Calculated results with some random noise added

Crystal & Symmetry & Case & Theory & Remark & Result \\
\hline
wurtzite GaN & P63mc & C on Ga's site next to Cd on Ga's site & approximate HSE & - & ε(0/+1) − Ev 1.15 eV \\
rutile GeO2 & P42/mnm & N on O's site next to interstitial H & approximate HSE & N_O–H_i(+4) may not be converged & ε(+1/+4) − Ev 0.05 eV \\
HfSiO4 & I41/amd & O vacancy & approximate HSE & - & ε(-2/0) − Ev 6.67 eV \\
hexagonal lanthanum oxide & #164 & Si replacing La next to the La vacancy (Si_La–V_La) & approximate HSE & the host may rearrange around Si_La–v_La(-4); Si_La–v_La(-4) may not be converged; Si_La–v_La can rearrange into a lower defect & ε(-4/-2) − Ev 5.1 eV \\
diamond cubic Si & Fd-3m & Sn on Si's site next to a vacancy of Si & approximate HSE & - & ε(0/+1) − Ev 0.33 eV \\
monoclinic ZrO2 & P21/c & interstitial F next to interstitial F & approximate HSE & the host may rearrange around F_i–F_i(0) & ε(-2/0) − Ev 2.12 eV \\
m-hafnium oxide & - & Ti replacing Hf next to an interstitial Li atom (Ti_Hf–Li_i) & approximate HSE & - & ε(-1/0) − Ev 4.57 eV \\
monoclinic gallium oxide & - & N replacing O next to Zr replacing Ga (N_O–Zr_Ga) & approximate HSE & - & ε(0/+1) − Ev 1.45 eV \\
2H-molybdenum disulfide & - & molybdenum divacancy (V_Mo–V_Mo) & approximate HSE & v_Mo–v_Mo(-1) can rearrange into a lower defect; v_Mo–v_Mo can rearrange into a lower defect; the host may rearrange around v_Mo–v_Mo(-1) & ε(-2/-1) − Ev 0.83 eV \\
hexagonal boron nitride & - & Mg replacing B next to an interstitial H atom (Mg_B–H_i) & approximate HSE & - & ε(0/+1) − Ev 0.4 eV \\
disilicon dinitride oxide (Si2N2O) & #36 & oxygen–silicon divacancy (V_O–V_Si) & approximate HSE & - & ε(-1/0) − Ev 2.27 eV \\
ordered Hf0.5Zr0.5O2 & #7 & Si replacing Hf next to W replacing Hf (Si_Hf–W_Hf), chemically ordered alloy & approximate HSE & - & ε(+1/+2) − Ev 3.62 eV \\
α-alumina & - & C replacing O next to Zn replacing Al (C_O–Zn_Al) & approximate HSE & C_O–Zn_Al(+3) has rearranged away from the named sites & ε(+2/+3) − Ev 2.59 eV \\
w-aluminum nitride & - & C replacing N next to Mg replacing Al (C_N–Mg_Al) & approximate HSE & - & ε(-1/0) − Ev 2.03 eV \\
rhombohedral perovskite lanthanum aluminate & - & Sr replacing La next to an interstitial H atom (Sr_La–H_i) & approximate HSE & - & ε(-2/0) − Ev 4.22 eV \\
zincblende gallium arsenide & #216 & B replacing Ga next to Se replacing As (B_Ga–Se_As) & approximate HSE & at or just beyond a band edge in HSE06 & ε(0/+1) − Ev 1.49 eV \\
InGaZnO4 & P2/m & N on O's site next to N on O's site, an ordered alloy & approximate HSE & N_O–N_O(+4) can rearrange into a lower defect; N_O–N_O(+4) may not be converged; N_O–N_O(+3) may not be converged & ε(+3/+4) − Ev 1.44 eV \\
zircon (ZrSiO4) & - & Al replacing Si next to an interstitial H atom (Al_Si–H_i) & approximate HSE & - & ε(-2/0) − Ev 5.26 eV \\
zincblende gallium phosphide & - & Zn replacing Ga next to the Ga vacancy (Zn_Ga–V_Ga) & approximate HSE & Zn_Ga–v_Ga(0) can rearrange into a lower defect; the host may rearrange around Zn_Ga–v_Ga(0); Zn_Ga–v_Ga(-1) can rearrange into a lower defect; the host may rearrange around Zn_Ga–v_Ga(-1); Zn_Ga–v_Ga can rearrange into a lower defect & ε(-1/0) − Ev 0.59 eV \\
4H-silicon carbide & - & C on the Si site next to N replacing C (C_Si–N_C) & approximate HSE & - & ε(0/+1) − Ev 1.04 eV \\
rocksalt magnesium oxide & - & Li replacing Mg next to Ti replacing Mg (Li_Mg–Ti_Mg) & approximate HSE & - & ε(-1/0) − Ev 5.73 eV \\
low quartz (silica) & - & Al replacing Si next to an interstitial H atom (Al_Si–H_i) & approximate HSE & - & ε(0/+1) − Ev 0.28 eV \\
zincblende indium phosphide & - & Si replacing In next to the In vacancy (Si_In–V_In) & approximate HSE & Si_In–v_In can rearrange into a lower defect & ε(-2/-1) − Ev 0.6 eV \\
zinc-blende ZnSe & F-43m & Li on Zn's site next to N on Se's site & approximate HSE & the host may rearrange around Li_Zn–N_Se(+1) & ε(-1/+1) − Ev 0.15 eV \\
fluorite calcium fluoride & - & O replacing F next to Y replacing Ca (O_F–Y_Ca) & approximate HSE & the host may rearrange around O_F–Y_Ca(+2) & ε(+1/+2) − Ev 1.77 eV \\
ZnTe & F-43m & Cl on Te's site next to a vacancy of Te & approximate HSE & the host may rearrange around Cl_Te–v_Te(+1); the host may rearrange around Cl_Te–v_Te(-1) & ε(-1/+1) − Ev 1.92 eV \\